crystal; symmetry; system; method; γ_surf [J/m^2]
WInCa5O5NF6; P1, triclinic; (1 -1 0)-oriented surface; ML-r2SCAN+rVV10; 0.91